Estimated by a model fitted to DFT

Compound; Method; Work of separation [J/m²]
film of Cu(111) on Nb3Te(100); ML-estimated r2SCAN+rVV10; 3.03